| formula | symmetry | case | theory | remark | ΔE$_f$ of the defect at midgap under optimal growth conditions for its formation [eV] |
|---|---|---|---|---|---|
| Ag$_4$Sb$_4$Pd$_2$Se$_3$S$_7$ | C2, monoclinic | Br substitutional on Se | an ML model of the study of a defect (r2SCAN, against HSE06's band edges) | further charges may be stable | 0.74 |
| Sr3(PO4)2 | R-3m | Cl on O's site | an ML model of the study of a defect (r2SCAN, against HSE06's band edges) | further charges may be stable | 2.91 |